# Values estimated by a neural network

Sc2SeS2 in Immm; ML-r2SCAN+rVV10; hole mass: 0.5 m_e
AlBI6O18 in R-3m; ML-r2SCAN+rVV10; hole mass: 6 m_e
strontium calcium tantalum oxide (Sr3CaTa2O9) in P2_1/c; ML-r2SCAN; hole mass: 7 m_e
cesium iron sulfide (CsFe2S4) in Aea2; ML-r2SCAN+rVV10; hole mass: 5 m_e
Mn(SeO4)2 in C2/m; ML-r2SCAN+U+rVV10; hole mass: 8 m_e
YbHf3ZrW2O16 in P2_1/c; ML-r2SCAN+rVV10; hole mass: 8 m_e
BaMnGe3N4 in C2/c; ML-r2SCAN; hole mass: 2.3 m_e
radium technetium fluoride (RaTcF6) in R-3m; ML-r2SCAN; hole mass: 21 m_e